Estimated by a model fitted to DFT

TiAl(101) deposited on Zr-terminated orthorhombic perovskite-type CaZrO$_{3}$(010) by surrogate r²SCAN+rVV10 (remark: this method failed a lab check: a work of adhesion's change between two substrates) -> work of separation (WoS) 1.85 J m⁻²
P-3m1 Ta2C(01-11) on F-43m InP(110) by surrogate r²SCAN+rVV10 (remark: this method failed a lab check: work of separation) -> work of interfacial separation 1.94 J m⁻²
CoSi$_{2}$(111) [Fm-3m]/BaTiO$_{3}$(110) [P4mm] interface by surrogate r²SCAN+rVV10 (remark: this method failed a lab check: work of separation) -> work of interfacial separation 1.36 J m⁻²
KMgF$_{3}$(100) [Pm-3m]/ZnS(100) [F-43m] interface by surrogate r²SCAN+rVV10 -> work of interfacial separation 0.69 J m⁻²
IrO$_{2}$(110) [P4$_{2}$/mnm]/WSi$_{2}$(101) [I4/mmm] interface by surrogate r²SCAN+rVV10 -> work of interfacial separation 2.98 J m⁻²
Cmcm Pd3S(001) on I4/mmm TiAl3(112) by surrogate r²SCAN+rVV10 -> work of interfacial separation 3.11 J m⁻²
CuZn(110) deposited on ζ-Fe2N-type Mo$_{2}$C(101) by surrogate r²SCAN+rVV10 (remark: this method has passed no lab check, and failed one on pairs that react) -> work of separation (WoS) 3 J m⁻²
IrGe(101) [Pnma]/BaMoO$_{4}$(101) [I4$_{1}$/a] interface by surrogate r²SCAN+rVV10 (remark: this method failed a lab check: work of separation) -> work of interfacial separation 0.51 J m⁻²
Bi$_{4}$Se$_{3}$(0001) [R-3m]/Ba$_{2}$OTe(001) [P4/nmm] interface by surrogate r²SCAN+rVV10 (remark: this method failed a lab check: work of separation) -> work of interfacial separation 0.36 J m⁻²
Imm2 Cu2SnTe3(101) on Fm-3m InTe(111) by surrogate r²SCAN+rVV10 -> work of interfacial separation 0.81 J m⁻²
K$_{2}$S(111) [Fm-3m]/InAs(100) [F-43m] interface by surrogate r²SCAN+rVV10 -> work of interfacial separation 0.54 J m⁻²
Co$_{2}$MnSi(110) [Fm-3m]/TaAs(103) [I4$_{1}$md] interface by surrogate r²SCAN+rVV10 -> work of interfacial separation 2.67 J m⁻²